Estimated by a model fitted to DFT

Ti$_{5}$Al$_{2}$C$_{3}$(0001) (R$\bar{3}$m)/PtSn$_{2}$(111) (Fm$\bar{3}$m)
functional: ML-r2SCAN+rVV10
interfacial work of separation: 2.81 J m-2

Y$_{3}$TaO$_{7}$(010) (C222$_{1}$)/RbI(100) (Fm$\bar{3}$m)
functional: ML-r2SCAN+rVV10
interfacial work of separation: 0.57 J m-2

Hf$_{3}$AlN(001) (Cmcm)/SrPd$_{2}$(100) (Fd$\bar{3}$m)
functional: ML-r2SCAN+rVV10
interfacial work of separation: 3.03 J m-2

ZnAs(100) (Pbca)/K$_{2}$PtS$_{2}$(001) (Immm)
functional: ML-r2SCAN+rVV10
interfacial work of separation: 0.37 J m-2

ZrSi$_{2}$(001) (Cmcm)/InF$_{3}$(10$\bar{1}$4) (R$\bar{3}$c)
functional: ML-r2SCAN+rVV10
remark: this method failed a lab check: work of separation
interfacial work of separation: 1.65 J m-2

Cr$_{2}$AlC(0001) (P6$_{3}$/mmc)/Ru(10$\bar{1}$1) (P6$_{3}$/mmc)
functional: ML-r2SCAN+rVV10
interfacial work of separation: 6.39 J m-2

Ba$_{4}$Ta$_{2}$O$_{9}$(10$\bar{1}$0) (P6$_{3}$/m)/InOF(101) (Fddd)
functional: ML-r2SCAN+rVV10
interfacial work of separation: 0.67 J m-2

Pm-3m NbIr3(100) on Pm-3n V3Sb(100)
functional: ML-r2SCAN+rVV10
interfacial work of separation: 5.01 J m-2